Task: estimate the ML-hybrid DFT (HSE06) result for interstitial oxygen (O_i) in SrZr2O5 (strontium zirconium oxide) (space group C2/m) (remark: further charges may be stable).
Answer: (+1/0) thermodynamic transition level above the valence band edge 0.87 eV

Task: estimate the ML-DD-RSH-CAM result for an aluminum antisite on the carbon site (Al_C) in LaAl3C3 (lanthanum aluminum carbide) (space group Pnma) (remark: further charges may be stable).
Answer: (+1/0) thermodynamic transition level above the valence band edge 0.44 eV

Task: estimate the ML-hybrid DFT (HSE06) result for a magnesium antisite on the cesium site (Mg_Cs) in Cs2MgH4 (cesium magnesium hydride) (space group I4/mmm) (remark: further charges may be stable).
Answer: (+1/0) thermodynamic transition level above the valence band edge 2.98 eV

Task: estimate the ML-hybrid DFT (HSE06) result for a vacancy on the fluorine sublattice (V_F) in La2BiCl10F5 (space group P-4m2) (remark: further charges may be stable).
Answer: (+1/0) thermodynamic transition level above the valence band edge 2.36 eV

Task: estimate the ML-r2SCAN with HSE06 band edges result for a substitutional nitrogen impurity at the oxygen site (N_O) in garnet-type Ca3Zn3Te2O12 (remark: further charges may be stable).
Answer: (+1/0) thermodynamic transition level above the valence band edge 1.38 eV

Q: What does ML-DD-RSH-CAM give for a vacancy on the germanium sublattice (V_Ge) in NaAlGe (sodium aluminum germanide) (space group F-43m) (remark: further charges may be stable)?
A: The (+1/0) thermodynamic transition level above the valence band edge is 0.23 eV.

Q: What does ML-DD-RSH-CAM give for interstitial fluorine (F_i) in CrF3 (chromium fluoride) (space group R-3c) (remark: further charges may be stable)?
A: The (+1/0) thermodynamic transition level above the valence band edge is 2.20 eV.

Q: What does ML-DD-RSH-CAM give for a substitutional silver impurity at the iron site (Ag_Fe) in Zn2FeO2N (space group Cmc21) (remark: further charges may be stable)?
A: The (+1/0) thermodynamic transition level above the valence band edge is 1.13 eV.